Estimated by a model fitted to DFT

1. film of LaCu₂(0001) on Ti(0001): ML-predicted r2SCAN+rVV10 interfacial work of separation 3.6 J/m²
2. I-42m V3S(101) on Cmcm TlI(010): ML-predicted r2SCAN+rVV10 (remark: this method failed a lab check: work of separation) interfacial work of separation 0.97 J/m²
3. P42/nmc Nb4O5(100) on P63/mmc Nb4AlC3(0001): ML-predicted r2SCAN+rVV10 interfacial work of separation 3.52 J/m²
4. Im-3m Mo(110) on Cmc21 MoP2(021): ML-predicted r2SCAN+rVV10 interfacial work of separation 3.73 J/m²